Estimated by a model fitted to DFT

Q: What does ML-estimated r2SCAN+rVV10 give for Pm-3m TmAu(110) on Fm-3m Co(111)?
A: The work of separation is 3.28 J/m².

Task: estimate the ML-estimated r2SCAN+rVV10 result for orthorhombic ZrSi (111) deposited on rhombohedral RbHoO2 (10-14) (remark: this method failed a lab check: work of separation).
Answer: work of separation 0.9 J/m²

Task: estimate the ML-estimated r2SCAN+rVV10 result for the interface between La (001) and BaWO4 (001) (remark: this method failed a lab check: a work of adhesion's change between two substrates).
Answer: work of separation 0.86 J/m²

Q: What does ML-estimated r2SCAN+rVV10 give for hexagonal WC (10-11) deposited on marcasite-type NiSb2 (010)?
A: The work of separation is 2.45 J/m².

Q: What does ML-estimated r2SCAN+rVV10 give for tetragonal Nb5Te4 (100) deposited on monoclinic Cu2SiS3 (010) (remark: this method failed a lab check: work of separation)?
A: The work of separation is 0.59 J/m².

Task: estimate the ML-estimated r2SCAN+rVV10 result for hcp Er (10-11) deposited on tetragonal La2O2Te (103) (remark: this method failed a lab check: work of separation).
Answer: work of separation 1.52 J/m²

Q: What does ML-estimated r2SCAN+rVV10 give for P4/mmm MnPt(110) on I-42d AgInS2(110) (remark: this method failed a lab check: work of separation)?
A: The work of separation is 1.66 J/m².

Q: What does ML-estimated r2SCAN+rVV10 give for the interface between Mg (0001) and ScB2 (10−11) (remark: this method has passed no lab check, and failed one on pairs that react)?
A: The work of separation is 1.77 J/m².

Task: estimate the ML-estimated r2SCAN+rVV10 result for MoSi2-type TaNi2 (110) deposited on hexagonal Hf (10-10).
Answer: work of separation 4.22 J/m²

Q: What does ML-estimated r2SCAN+rVV10 give for P4/nmm ZrSiSe(001) on Fm-3m Al(100)?
A: The work of separation is 0.51 J/m².

Q: What does ML-estimated r2SCAN+rVV10 give for tetragonal CdSnAs2 (100) deposited on orthorhombic OsAs2 (101)?
A: The work of separation is 1.54 J/m².

Q: What does ML-estimated r2SCAN+rVV10 give for TaN (11-20) (P-6m2) deposited on rhombohedral PdCoO2 (01-15)?
A: The work of separation is 3.74 J/m².